Machine-learning estimates, not calculations

Fm-3m TiN(100) deposited on Pm-3n Mo<sub>3</sub>Si(100) by ML-predicted r2SCAN+rVV10 → work of separation 2.53 J/m²
P2<sub>1</sub>/c Pd<sub>7</sub>Se<sub>2</sub>(10-1) deposited on Pm-3m YZn(100) by ML-predicted r2SCAN+rVV10 → work of separation 3.99 J/m²
Pmmn Cu<sub>3</sub>Sn(100) deposited on Fm-3m Pt(100) by ML-predicted r2SCAN+rVV10 → work of separation 3.82 J/m²
Pm-3m YPt<sub>3</sub>(100) deposited on F-43m ZnSe(100) by ML-predicted r2SCAN+rVV10 (remark: this method failed a lab check: work of separation) → work of separation 2.21 J/m²
P6<sub>3</sub>/mmc Os(0001) deposited on C2/c Bi<sub>2</sub>Se<sub>3</sub>O<sub>10</sub>(110) by ML-predicted r2SCAN+rVV10 (remark: this method failed a lab check: work of separation) → work of separation 1.3 J/m²
Pm-3m YbHg(110) deposited on Fm-3m VN(100) by ML-predicted r2SCAN+rVV10 → work of separation 1.71 J/m²
P6<sub>3</sub>/mmc Sc<sub>2</sub>O<sub>2</sub>S(0001) deposited on R-3 MgPSe<sub>3</sub>(0001) by ML-predicted r2SCAN+rVV10 → work of separation 0.42 J/m²
I4/mmm WSi<sub>2</sub>(001) deposited on Pm-3m SrMg(111) by ML-predicted r2SCAN+rVV10 → work of separation 2.41 J/m²
P2<sub>1</sub>/m Nb<sub>2</sub>Se<sub>3</sub>(10-1) deposited on Cmc2<sub>1</sub> HfGeTe<sub>4</sub>(010) by ML-predicted r2SCAN+rVV10 (remark: this method failed a lab check: work of separation) → work of separation 0.25 J/m²
P4/nmm LaOCl(001) deposited on Pbam PbZrO<sub>3</sub>(001) by ML-predicted r2SCAN+rVV10 → work of separation 0.76 J/m²
Fm-3m TbAs(100) deposited on I4/mmm Pa(101) by ML-predicted r2SCAN+rVV10 → work of separation 2.35 J/m²
LaInO<sub>3</sub>(010)/Cu(001) interface by ML-predicted r2SCAN+rVV10 (remark: this method failed a lab check: a work of adhesion's change between two substrates) → work of separation 2.13 J/m²
P-3m1 Ti<sub>2</sub>O(01-11) deposited on P-3m1 BaMg<sub>2</sub>Sb<sub>2</sub>(10-11) by ML-predicted r2SCAN+rVV10 (remark: this method failed a lab check: work of separation) → work of separation 1.17 J/m²
Fm-3m Pt(111) deposited on Pm-3m FeNi<sub>3</sub>(111) by ML-predicted r2SCAN+rVV10 → work of separation 4.56 J/m²
Fm-3m Cu(100) deposited on Immm LiC(011) by ML-predicted r2SCAN+rVV10 (remark: this method failed a lab check: work of separation) → work of separation 1.29 J/m²
C2/m NbAs2(20-1) on Pbam Y4C5(010) by ML-predicted r2SCAN+rVV10 → work of separation 2.3 J/m²
C2/m Ni3Sn4(100) on Cmcm SrSn(001) by ML-predicted r2SCAN+rVV10 → work of separation 1.82 J/m²
P63/mmc MnSb(10-10) on I4/mcm Ta2B(001) by ML-predicted r2SCAN+rVV10 → work of separation 3.09 J/m²
P63/mcm Zr5Al3C(0001) on P4/mmm CoPt(001) by ML-predicted r2SCAN+rVV10 → work of separation 4.57 J/m²